Machine-learning estimates for real and hypothetical materials (not simulated directly):

## FNbS3 (space group C2/m)
ML-DFT-r2SCAN results
direction-averaged phonon thermal conductivity of the isotopically pure crystal at 300 K from the Boltzmann transport equation with r2SCAN: 7 W m⁻¹ K⁻¹

## Y4Sc3Bi6Pd6 (10-10) surface (space group P-3)
ML-DFT-r2SCAN results
vacuum work function: 4.0 eV

## Sr2AgAs (space group Amm2), (010) surface
ML-RPBE results
RPBE ΔE_ads(*H): -0.3 eV

## GaN covered by a-Tm0.8Sc0.2O1.5
ML-r²SCAN with hybrid band edges results
remark: a learned potential made the glass; this method failed a lab check; 4f levels left out
electron barrier height: 1.5 eV

## Au (space group Fm-3m), dilute Ti solute
ML-DFT-r2SCAN results
impurity solution energy relative to its pure element: -1.2 eV

## MoNbGa (10-10) surface (space group P63/mmc)
ML-DFT-r2SCAN results
surface energy γ: 2.4 J m-2

## amorphous Ge40Te13S47
ML-r²SCAN+D3 results
remark: a learned potential made the glass
predicted gap without tail states: 1.6 eV

## K2Rb3Ba10As5O5 (010) surface (space group Cm)
ML-DFT-r2SCAN results
surface energy γ: 0.5 J m-2

## BaNd2Ir2H12Te (space group P21/m), Ca_Nd center
an ML model of the study of a defect (r²SCAN, against HSE06's band edges) results
remark: further charges may be stable
defect formation energy for a midgap Fermi level, minimized over the allowed atomic chemical potentials: 0.9 eV

## NiC18SeO4F12 (space group P2/m)
ML-r²SCAN+rVV10 results
average electron effective mass: 4 m0

## CrB-structured NbB(111)–Ag(111) interface
ML-r²SCAN+rVV10 results
remark: this method failed a lab check
interface separation energy: 2.5 J m-2

## MnAl2N3 (100) surface (space group Cmc21)
ML-DFT-r2SCAN results
surface energy γ: 1.8 J m-2

## RbHgRhCl6 (space group P312)
ML-r²SCAN+rVV10 results
effective mass (holes): 9 m0

## LuB2 in contact with diamond(001)
ML-r²SCAN with HSE06 band edges results
remark: this method failed a lab check
Ec − EF at the interface: 4.2 eV

## junction between In0.5Al0.0625Ga0.4375As and Cd0.875Mg0.125S0.3125Se0.6875 (substrate: InP(001))
ML-HSE06 + SOC results
remark: this method failed a lab check
conduction band lineup (second layer measured from the first layer): 0.0 eV

## SmAgTl (space group P63/mmc), (20-23) surface
ML-DFT-r2SCAN results
vacuum work function: 3.5 eV

## Sc3Zr–a-ZrO2 interface
ML-DFT-r2SCAN results
remark: a learned potential made the glass; this method failed a lab check
effective work function: 3.6 eV

## tetragonal TiAl(110) deposited on tetragonal BaMoO4(101), coincidence cell 3
ML-r²SCAN+rVV10 with HSE06 band edges results
remark: this method failed a lab check
Ec − EF at the interface: 0.5 eV

## V3Nb–a-Al2O3 interface
ML-DFT-r2SCAN results
remark: a learned potential made the glass
unrelaxed work of separation: 3.1 J m-2

## KNbO3/SrHfO3 on KTaO3(001)
an ML model of a dielectric-dependent hybrid + SOC results
remark: this method failed a lab check
valence band lineup (first layer measured from the second layer): 0.4 eV

## Mg4MnS5 (space group I-4)
ML-r²SCAN+rVV10 results
formation energy from the elements: -1.5 eV/atom

## amorphous Te0.54As0.22Ge0.21Sb0.03
ML-r²SCAN with HSE06's shift results
remark: a learned potential made the glass; this method failed a lab check
predicted Tauc optical gap: 0.6 eV

## ErGa3 in contact with β-Ga2O3(001)
ML-r²SCAN with HSE06 band edges results
remark: this method failed a lab check; 4f levels left out
Ec − EF at the interface: 0.0 eV

## Hf2CBi2 (space group R-3m)
ML-DFT-r2SCAN results
G: 23 GPa

## Hf (space group P6/mmm), dilute Sc solute
ML-DFT-r2SCAN results
impurity solution energy relative to its pure element: 0.0 eV

## phosphorus pentachloride (space group P4/n)
ML-r²SCAN+rVV10 results
predicted VBM–CBM gap: 2.5 eV

## bilayer CuGa2NH2I
ML-r²SCAN+rVV10 results
remark: this method failed a lab check
separation energy per unit area: 0.30 J m-2

## Zn3GaO4 (space group I-42m)
ML-DFT-r2SCAN results
formation energy from the elements: -1.6 eV/atom

## hexagonal InN(10-10) on a ferroelectric orthorhombic ZrO2(210) substrate
ML-r²SCAN+rVV10 with HSE06 band edges results
valence band lineup (film measured from the substrate): 1.8 eV

## FrNa2PS4 (space group I-42m)
ML-r²SCAN+rVV10 results
predicted VBM–CBM gap: 3.0 eV

## antimony(V) oxide (space group C2/m)
ML-DFT-r2SCAN results
formation energy from the elements: -1.3 eV/atom

## sodium yttrium sulfide (space group R-3m)
ML-DFT-r2SCAN results
remark: without LO-TO splitting
top zone-centre optical mode: 287 1/cm